Rough figures, taken from calculations and perturbed at random

Crystal; Symmetry; Case; Theory; Remark; Result
zinc-blende GaAs; -; 1NN complex of a single As vacancy with a single Ga vacancy; approximate HSE06; "v_As can rearrange into a lower defect; v_Ga can rearrange into a lower defect"; energy lowering upon pairing, v_As(+1) + v_Ga(0) → v_As–v_Ga(+1) 2.49 eV
ferroelectric orthorhombic HfO2; -; missing O atom; approximate HSE06; -; -1/-2 level, VBM-referenced 5.78 eV
AlN; P63mc; +3 state of La in interstitial configuration, wurtzite; approximate r2SCAN; In r2SCAN a form with the displaced host atom further from the guest, or the host further rearranged, lies up to 1.0 eV below the lowest compact form; migration enthalpy (within the (0 0 1) plane) 1.19 eV
low quartz (SiO2); -; complex of C substituting for O and the O vacancy at nearest-neighbour separation; approximate HSE06; "C_O–v_O(-1) has rearranged away from the named sites; C_O–v_O(-2) has rearranged away from the named sites"; position of the -1/-2 level above the VBM 6.31 eV
HfZrO4; Pc; N on O's site next to Ta on Hf's site, an ordered alloy; approximate HSE06; -; energy gain upon N_O(+2) + Ta_Hf(+1) → N_O–Ta_Hf(+3) -0.22 eV
germanium; -; In at a Ge site beside an Al_Ge substitution; approximate HSE06; -; pair binding energy at total charge -1 0.03 eV
α-Al2O3; -; C on O's site next to C on O's site; approximate HSE06; "C_O–C_O(+4) may not be converged; the host may rearrange around C_O–C_O(+4); a level of C_O–C_O may be missing"; +4/+2 thermodynamic level (from VBM) 2.05 eV
2H-WSe2; P63/mmc; V_W defect and a vacancy left by a missing W atom on neighbouring sites; approximate HSE06; v_W–v_W(-3) may not be converged; -2/-3 transition level relative to the CBM (downward) -0.24 eV
zinc-blende GaP; -; -3 state of Al_Ga with a neighbouring V_Ga; approximate r2SCAN; -; diffusion barrier (in all three dimensions) 2.09 eV
orthorhombic Si2N2O; -; mobile interstitial P carrying total charge -1; approximate r2SCAN; -; migration energy (along [0 0 1]) 1.16 eV
4H-SiC; -; complex of B substituting for C and a F interstitial; approximate HSE06; -; transition level above valence band (+1/0) 0.91 eV